formula & space group & method & remark & result \\
\hline
KNaAgCl3 (potassium sodium silver chloride) & P-4 & ML-r²SCAN+rVV10 & - & formation enthalpy -1.63 eV/atom \\
PtSb on 6H-SiC(0001) & - & ML-r²SCAN & - & interfacial energy 0.92 J/m² \\
Ho9MgScTl12Ni6 & Fm-3m & ML-r²SCAN & - & shear modulus μ 34.7 GPa \\
Hf12Zr3CdN7 & Amm2 & ML-HSE & - & estimated bandgap 0.00 eV \\
TmCo4B & P6/mmm & ML-r²SCAN & 4f levels left out & estimated bandgap 0.00 eV \\
c-BN(001) with an Er overlayer & - & ML-r²SCAN & - & interfacial energy 0.73 J/m² \\
Y-Au-In compound Y2AuIn & P4/mmm & ML-r²SCAN & - & ω_p 4.12 eV \\
melt-quenched amorphous P0.56La0.25B0.19 & - & ML-r²SCAN & a learned potential made the glass; the modulus is about 15% above a fully relaxed glass's & Young's modulus (Y) 60 GPa \\